Ti4CrAu3 in P4/mmm; ML-r2SCAN meta-GGA; bulk modulus K: 144 GPa
HfTi2NbN4 in P2/m, neutral N vacancy defect, N-rich; ML-r2SCAN meta-GGA; E_f: 2.52 eV